amorphous Hf42C26Si18Zr14 oxynitride with 9% N by ML-r2SCAN (remark: a learned potential made the glass) → ε(0) 13.0
amorphous Zr-Se-Sb (29 at.% Se and 12 at.% Sb, balance Zr) by ML-r2SCAN (remark: a learned potential made the glass) → ε(0) 19.3
amorphous Al83Co11Ti6 oxide by ML-r2SCAN (remark: a learned potential made the glass) → ε(0) 9.8
amorphous silicon strontium aluminum oxide (Si₀.₆₅Sr₀.₁₉Al₀.₁₆O₁.₇₃) by ML-r2SCAN (remark: a learned potential made the glass) → ε(0) 6.26
amorphous Se-As-P-Ge (21 at.% As, 17 at.% P and 15 at.% Ge, balance Se) by ML-r2SCAN (remark: a learned potential made the glass) → ε(0) 11.0
amorphous boron silicon hafnium oxide (B₀.₄₉Si₀.₄₄Hf₀.₀₇O₁.₇₅₅) by ML-r2SCAN (remark: a learned potential made the glass) → ε(0) 4.16
amorphous ZrBaAlON (32.6 at.% Zr, 3.5 at.% Ba, 3.1 at.% Al, 35.2 at.% O and 25.5 at.% N) by ML-r2SCAN (remark: a learned potential made the glass) → ε(0) 25.0
amorphous Se-Sb-Ge (14 at.% Sb and 10 at.% Ge, balance Se) by ML-r2SCAN (remark: a learned potential made the glass) → ε(0) 13.1
amorphous SiAlON (32.9 at.% Si, 7.7 at.% Al, 23.8 at.% O and 35.7 at.% N) by ML-r2SCAN (remark: a learned potential made the glass) → ε(0) 7.47
amorphous As30Ag13S57 by ML-r2SCAN (remark: a learned potential made the glass) → ε(0) 13.2
amorphous titanium bismuth tungsten oxide (Ti₀.₆₉Bi₀.₂₁W₀.₁O₁.₉₉₅) by ML-r2SCAN (remark: a learned potential made the glass) → ε(0) 30.0
amorphous Sb-Te-Ge-Sn (35 at.% Te, 23 at.% Ge and 5 at.% Sn, balance Sb) by ML-r2SCAN (remark: a learned potential made the glass) → ε(0) 41.7
amorphous Ge27Ga13Te60 by ML-r2SCAN (remark: a learned potential made the glass) → ε(0) 23.1
amorphous germanium niobium silicon oxide (Ge₀.₄₄Nb₀.₃₄Si₀.₂₂O₂.₁₇) by ML-r2SCAN (remark: a learned potential made the glass) → ε(0) 8.2
amorphous Mo52Nb34La14 oxide by ML-r2SCAN (remark: a learned potential made the glass) → ε(0) 16.0
amorphous Se-Sb-Si-P (17 at.% Sb, 11 at.% Si and 10 at.% P, balance Se) by ML-r2SCAN (remark: a learned potential made the glass) → ε(0) 13.5
amorphous Te-Se-Ge-Nb (29 at.% Se, 20 at.% Ge and 12 at.% Nb, balance Te) by ML-r2SCAN (remark: a learned potential made the glass) → ε(0) 18.4
amorphous zirconium potassium lanthanum niobium oxide (Zr₀.₃K₀.₂₈La₀.₂₅Nb₀.₁₇O₁.₅₄) by ML-r2SCAN (remark: a learned potential made the glass) → ε(0) 18.0
amorphous bismuth tantalum oxide (Bi₀.₇₅Ta₀.₂₅O₁.₇₅) by ML-r2SCAN (remark: a learned potential made the glass) → ε(0) 27.7
amorphous zirconium tungsten hafnium niobium oxide (Zr₀.₆₄W₀.₁₃Hf₀.₁₃Nb₀.₁O₂.₁₈) by ML-r2SCAN (remark: a learned potential made the glass) → ε(0) 20.9
amorphous SiAlON (38.8 at.% Si, 1.2 at.% Al, 21 at.% O and 39 at.% N) by ML-r2SCAN (remark: a learned potential made the glass) → ε(0) 7.10
amorphous Si70Al30 oxynitride with 23% N by ML-r2SCAN (remark: a learned potential made the glass) → ε(0) 6.01
amorphous tin indium silicon oxide (Sn₀.₆₇In₀.₂₇Si₀.₀₆O₁.₈₆₅) by ML-r2SCAN (remark: a learned potential made the glass) → ε(0) 14.5
a-TeBAlNaOx (Te:B:Al:Na = 44:37:14:5) by ML-r2SCAN (remark: a learned potential made the glass) → ε(0) 10.9